Estimated by a model fitted to DFT

According to ML-r2SCAN+rVV10, orthorhombic Rb2PtS2 (011) on top of monoclinic Al2O3 (100) has a work of separation of 0.35 J/m^2. At the ML-r2SCAN+rVV10 level, P4/mmm NbRu(101) on P63/mmc Be(0001) shows a work of separation of 4.24 J/m^2.